| crystal | symmetry | theory | shear modulus [GPa] |
|---|---|---|---|
| lithium calcium telluride Li₂CaTe₂ | P3̄m1 | ML-r2SCAN | 20.7 |
| Ag3Sn2Si3Au6 | I-43m | ML-r2SCAN | 22.7 |
| Sr4Y2Mn3In4Hg2Ge12 | Pmm2 | ML-r2SCAN | 30.4 |
| strontium calcium cadmium oxide SrCaCd₂O₄ | Fmm2 | ML-r2SCAN | 39.2 |
| TmNiSc intermetallic | Imma | ML-r2SCAN | 29.6 |
| Mg₉AlGaSn₂S₁₄ | I4/m | ML-r2SCAN | 42.6 |
| ScAgS2 | P212121 | ML-r2SCAN | 25.4 |
| Mn₃ON₅ | Cmmm | ML-r2SCAN | 82 |
| Pd₂CdSiS₄ | P4̄2m | ML-r2SCAN | 18.2 |
| Zr₂WZn intermetallic | I4₁md | ML-r2SCAN | 47.9 |
| strontium scandium zirconium oxide SrSc₂ZrO₆ | R3 | ML-r2SCAN | 72 |
| Pd₇Au intermetallic | Fm3̄m | ML-r2SCAN+rVV10 | 55 |
| Ca16Mg7ZnBi16 | P1 | ML-r2SCAN+rVV10 | 22.1 |
| Ta4V12Si3GeN12 | P63/mmc | ML-r2SCAN+rVV10 | 153 |
| strontium gallium tantalum oxide Sr₂₄GaTa₇O₄₈ | P1̄ | ML-r2SCAN | 54 |
| Ag2ZnBe3Al2Te8 | P1 | ML-r2SCAN+rVV10 | 25.8 |
| La6P2Se3S | C2/m | ML-r2SCAN+rVV10 | 42.8 |
| MgIn9Sn4Sb6 | P2/m | ML-r2SCAN | 16.9 |
| barium chromium niobium oxide Ba₂CrNbO₆ | P1̄ | ML-r2SCAN | 95 |
| W4HfC4 | I4/m | ML-r2SCAN | 166 |
| C6H16CdCl2O11 | C2/c | ML-r2SCAN+rVV10 | 8.6 |
| Li₃Au₃Bi₂ intermetallic | P3 | ML-r2SCAN+rVV10 | 13.6 |
| Cs₃Li₂Ti₂Ge₃Bi₃S₂ | P1̄ | ML-r2SCAN | 8.8 |
| AlCd₃AgHg₂SeS₆ | P1 | ML-r2SCAN+rVV10 | 15.5 |